According to ML-r2SCAN, Nb4PdSi (P4/mcc, No. 124) has a ħω_p of 2.6 eV.

According to ML-r²SCAN+rVV10, glassy Se-Si-As (10 at.% Si and 3 at.% As, balance Se) (remark: a learned potential made the glass) has a modulus of elasticity of 12 GPa.

At the ML model of the study of a defect (r²SCAN, against HSE06's band edges) level, Al on the Ti site in Ti3S3N2 (C2/m, No. 12) (remark: further charges may be stable) shows a defect formation energy at mid-gap under the most favorable growth conditions of 1.2 eV.

At the ML-r²SCAN+rVV10 level, Ag2AlBSe4 (I-4) shows a lattice contribution to the thermal conductivity at 300 K (directional average, single isotope per element, r2SCAN + BTE) of 0.7 W/m·K.